ML estimates for known or invented materials

Q: What does ML-r2SCAN with hybrid band edges give for a-Al0.9Lu0.1O1.5/4H-SiC (remark: a learned potential made the glass; this method failed a lab check)?
A: The conduction-edge offset (Al0.9Lu0.1O1.5 relative to 4H-SiC) is 0.91 eV.

Q: What does ML-r2SCAN with hybrid band edges give for a-Hf0.6Sn0.4O2/1L-MoS2 (remark: a learned potential made the glass; this method failed a lab check)?
A: The conduction-edge offset (Hf0.6Sn0.4O2 relative to MoS2) is 0.59 eV.